At the ML model of a dielectric-dependent hybrid + spin-orbit coupling level, the CaSnO₃/BaSn₀.₂₅Ti₀.₇₅O₃ heterojunction, pseudomorphic on NdScO₃(001) (remark: this method failed a lab check) shows a valence-band edge of CaSnO₃ above that of BaSn₀.₂₅Ti₀.₇₅O₃ of -0.7 eV.
At the ML model of a dielectric-dependent hybrid + spin-orbit coupling level, Y0.5Bi0.5InO3/KNbO3 on PrScO3(001) (remark: this method failed a lab check) shows a valence-band edge of Y₀.₅Bi₀.₅InO₃ above that of KNbO₃ of 0.6 eV.
According to an ML model of a dielectric-dependent hybrid + spin-orbit coupling, the LaScO₃/Sr₀.₅Pb₀.₅Hf₀.₇₅Sn₀.₂₅O₃ heterojunction, pseudomorphic on Ba₀.₅Pb₀.₅SnO₃(001) (remark: this method failed a lab check) has a valence-band edge of LaScO₃ above that of Sr₀.₅Pb₀.₅Hf₀.₇₅Sn₀.₂₅O₃ of -0.6 eV.
According to an ML model of a dielectric-dependent hybrid + spin-orbit coupling, the Sr₀.₅Pb₀.₅Sn₀.₇₅Ti₀.₂₅O₃/AgTa₀.₇₅Nb₀.₂₅O₃ heterojunction, pseudomorphic on CaZr₀.₇₅Ti₀.₂₅O₃(001) (remark: this method failed a lab check) has a valence-band edge of Sr₀.₅Pb₀.₅Sn₀.₇₅Ti₀.₂₅O₃ above that of AgTa₀.₇₅Nb₀.₂₅O₃ of 0.0 eV.
According to an ML model of a dielectric-dependent hybrid + spin-orbit coupling, the β-Al₀.₇₅Ga₁.₂₅O₃/β-Al₁.₂₅Ga₀.₇₅O₃ heterojunction, pseudomorphic on β-Al₀.₇₅In₀.₂₅GaO₃(2̄01) (remark: this method failed a lab check) has a valence-band edge of β-Al₀.₇₅Ga₁.₂₅O₃ above that of β-Al₁.₂₅Ga₀.₇₅O₃ of 0.2 eV.
At the ML model of a dielectric-dependent hybrid + spin-orbit coupling level, the SrZrO₃/SrZr₀.₇₅Ti₀.₂₅O₃ heterojunction, pseudomorphic on LaInO₃(001) (remark: this method failed a lab check) shows a valence-band edge of SrZrO₃ above that of SrZr₀.₇₅Ti₀.₂₅O₃ of -0.3 eV.
At the ML model of a dielectric-dependent hybrid + spin-orbit coupling level, the PbZr₀.₂₅Hf₀.₇₅O₃/PbZr₀.₅Ti₀.₅O₃ heterojunction, pseudomorphic on Sr₀.₅Pb₀.₅SnO₃(001) (remark: this method failed a lab check) shows a valence-band edge of PbZr₀.₂₅Hf₀.₇₅O₃ above that of PbZr₀.₅Ti₀.₅O₃ of -0.1 eV.
According to an ML model of a dielectric-dependent hybrid + spin-orbit coupling, the β-Al₁.₂₅Ga₀.₇₅O₃/β-Al₁.₅Ga₀.₅O₃ heterojunction, pseudomorphic on β-Al₁.₂₅In₀.₅Ga₀.₂₅O₃(001) (remark: this method failed a lab check) has a valence-band edge of β-Al₁.₂₅Ga₀.₇₅O₃ above that of β-Al₁.₅Ga₀.₅O₃ of 0.1 eV.